Formula  Functional  Electron barrier [eV]
Ni(001) on top of bixbyite-type In2O3(110)  ML-r²SCAN+rVV10 with HSE06 band edges  -0.17